Estimates for ideal, clean interfaces

an orthorhombic V2B3(010)/orthorhombic IrGe(011) junction was studied in ML-r2SCAN+rVV10, where its work of separation equals 4.05 J/m².
an orthorhombic IrSi(011)/trigonal Tm2O2S(01-11) junction was studied in ML-r2SCAN+rVV10 (remark: this method failed a lab check: work of separation), where its work of separation equals 1.54 J/m².
a cubic TiN(100)/cubic La(100) junction was studied in ML-r2SCAN+rVV10, where its work of separation equals 1.69 J/m².
Within ML-r2SCAN+rVV10, a trigonal Ni2In3(10-10)/orthorhombic CaTi2O4(001) junction is found to have a work of separation of 1.62 J/m².
a trigonal Ta2C(0001)/cubic TaN(100) junction was studied in ML-r2SCAN+rVV10, where its work of separation equals 3.76 J/m².
Within ML-r2SCAN+rVV10, Cr(110) deposited on Pt-terminated PtCoO2(0001) (remark: this method has passed no lab check, and failed one on pairs that react) is found to have a work of separation of 6.51 J/m².
Within ML-r2SCAN+rVV10, a trigonal Ta2N(10-10)/cubic LaAlO3(110) junction (remark: this method failed a lab check: work of separation) is found to have a work of separation of 2.25 J/m².
a cubic NbIr3(100)/hexagonal BeO(0001)B junction was studied in ML-r2SCAN+rVV10 (remark: this method failed a lab check: work of separation), where its work of separation equals 1.5 J/m².
Pnma Nb2C(100) on P6/mmm YB2(10-11) was studied in ML-r2SCAN+rVV10, where its work of separation equals 3.75 J/m².
Within ML-r2SCAN+rVV10, an orthorhombic Pd3S(110)/cubic Li2S(110) junction (remark: this method failed a lab check: work of separation) is found to have a work of separation of 1.1 J/m².
Within ML-r2SCAN+rVV10, a cubic Ir3Ge7(110)/orthorhombic Cu2GeTe3(121) junction is found to have a work of separation of 1.46 J/m².
Within ML-r2SCAN+rVV10, a hexagonal Ru(0001)/tetragonal Na2HgO2(001) junction (remark: this method failed a lab check: work of separation) is found to have a work of separation of 0.67 J/m².
Within ML-r2SCAN+rVV10, a tetragonal SrHCl(001)/tetragonal MgF2(110) junction is found to have a work of separation of 0.32 J/m².
Within ML-r2SCAN+rVV10, a tetragonal NbAs(103)/tetragonal LaCuOS(001) junction (remark: this method failed a lab check: work of separation) is found to have a work of separation of 1.38 J/m².
Within ML-r2SCAN+rVV10, Im-3m Nb(100) on I4/mcm V5Si3(110) is found to have a work of separation of 4.64 J/m².
a cubic YB12(111)/cubic Na(110) junction was studied in ML-r2SCAN+rVV10, where its work of separation equals 1.77 J/m².
Within ML-r2SCAN+rVV10, Ba(110) deposited on B-terminated NbB2(0001) (remark: this method has passed no lab check, and failed one on pairs that react) is found to have a work of separation of 2.76 J/m².
a cubic TaN(100)/tetragonal MnGa(001) junction was studied in ML-r2SCAN+rVV10, where its work of separation equals 2.96 J/m².
a rhombohedral RbDyS2(0001)/tetragonal AgInS2(101) junction was studied in ML-r2SCAN+rVV10, where its work of separation equals 0.34 J/m².
Within ML-r2SCAN+rVV10, an orthorhombic Ta3N5(001)/tetragonal ZnF2(101) junction is found to have a work of separation of 1.24 J/m².
Within ML-r2SCAN+rVV10, a tetragonal WSi2(001)/hexagonal C(0001) junction is found to have a work of separation of 0.5 J/m².
a cubic Cu3NbS4(110)/orthorhombic AlGaN2(100) [wurtzite (11-20)] junction was studied in ML-r2SCAN+rVV10, where its work of separation equals 0.95 J/m².
P21212 Pd7Se4(010) on Pmmn Cu3Sn(100) was studied in ML-r2SCAN+rVV10, where its work of separation equals 2.16 J/m².
Within ML-r2SCAN+rVV10, Fd-3m ScNi2(111) on Fm-3m GeTe(111) (remark: this method failed a lab check: work of separation) is found to have a work of separation of 2.78 J/m².